ML estimates for real and hypothetical materials.

ML-r²SCAN predicts that Au$_{3}$Pb$_{2}$S$_{2}$ (space group No. 166) has an interband ε2 (2 eV) of 13.7. ML-r²SCAN predicts that Ni$_{2}$CrZn (space group No. 51) has an interband ε2 (2 eV) of 25.7. ML-r²SCAN gives ErGa$_{3}$Ge (space group No. 8) an interband ε2 (2 eV) of 32.7. ML-r²SCAN predicts that Ba$_{3}$Sc$_{2}$Mn$_{3}$Ag$_{3}$Ru (space group No. 63) has an interband ε2 (2 eV) of 13.8.